{"formula": "Cr3O4", "sg": "I41/amd", "xc": "ML-r2SCAN+U", "valence-band hole effective mass [m_0]": 4.0}
{"formula": "TlSmSe2", "sg": "R-3m", "xc": "ML-r2SCAN+rVV10", "valence-band hole effective mass [m_0]": 0.281}
{"formula": "IrO6Sr2Zn", "sg": "P-1", "xc": "ML-r²SCAN", "valence-band hole effective mass [m_0]": 2.65}
{"formula": "Mg4Mn9S13", "sg": "R3m", "xc": "ML-r2SCAN+U", "valence-band hole effective mass [m_0]": 2.87}